Estimates, from a fitted model

For each compound: ML-estimated band gap [eV]; ML-estimated formation enthalpy [eV/atom]; ML-estimated dielectric constant; ML-estimated incompressibility [GPa]; ML-estimated high-frequency dielectric constant
Al2B(VSe4)3: 1.1, -0.67, 10.2, 23, 7.3
NbBiOCl₂ (Cmcm, no. 63): 1.0, -1.55, 21.3, 44, 7.6
K₃As₁.₂Bi₀.₈Cl₉: 2.7, -1.44, 12.0, 17, 3.56
TiMgC₂O₇: 3.7, -2.31, 9.0, 80, 3.27
Na2Cd3(SeO3)4: 4.8, -1.30, 8.5, 43, 3.25
Zn₀.₅₁Cd₀.₄₉O: 2.7, -1.53, 10.6, 130, 4.36
YMgBiO₄: 3.2, -2.68, 19.1, 90, 4.29
NiInCuS3: 1.0, -0.56, 15.0, 67, 9.4
RbCeGeSe₄: 2.1, -1.37, 10.0, 23, 4.92
Zn₀.₉₈₆Sb₀.₂₂₀₂As₀.₀₃₈₉S₀.₇₅₅: 1.8, -0.74, 10.4, 69, 6.6
BaEu₉AgSe₁₅: 1.0, -1.85, 16.8, 60, 9.1
Rb₄CoTeSe₆: 1.3, -0.87, 8.0, 18, 4.87
ScS₄As: 2.2, -0.89, 10.5, 27, 5.8
Ca₂BaTeO₆: 4.2, -2.69, 14.7, 120, 3.48
Cs₂Zn₃Sn₂S₈: 3.0, -0.98, 8.4, 24, 4.42
Cs₂ZnSn₃Te₈ (P2₁2₁2₁, no. 19): 1.1, -0.54, 10.9, 15, 7.0